cubic ZnSe (110) contacted by orthorhombic Pd2B (101) by ML-r2SCAN+rVV10 with HSE06 band edges (remark: this method failed a lab check) => Schottky barrier to the conduction band 1.10 eV